Surrogate-model predictions

cobalt monosilicide (111) [P213] covered by Ti2AlN (0001) [P63/mmc] by surrogate r2SCAN+rVV10 → W_sep 5 J/m²
nickel (111) on strontium molybdate(IV) (110) (cubic perovskite type) by surrogate r2SCAN+rVV10 (remark: this method has passed no lab check, and failed one on pairs that react) → W_sep 2.07 J/m²
sodium (111) [Im-3m] covered by Cu3Al (100) [Pmmn] by surrogate r2SCAN+rVV10 → W_sep 1.24 J/m²
Pm-3m SrTl(100) on P42/mnm IrO2(100) by surrogate r2SCAN+rVV10 → W_sep 3.46 J/m²
thorium monotelluride (110) [Pm-3m] covered by hafnium dodecaboride (100) [Fm-3m] by surrogate r2SCAN+rVV10 → W_sep 2.9 J/m²
strontium molybdate (001) [I41/a] covered by lutetium monosulfide (100) [Fm-3m] by surrogate r2SCAN+rVV10 (remark: this method failed a lab check: work of separation) → W_sep 1.5 J/m²
Pm-3m RuAl(110) on Fd-3m Bi2Sn2O7(110) by surrogate r2SCAN+rVV10 (remark: this method failed a lab check: work of separation) → W_sep 1.58 J/m²
NbIr (100) [P4/mmm] covered by niobium digermanide (10-10) [P6222] by surrogate r2SCAN+rVV10 → W_sep 4.54 J/m²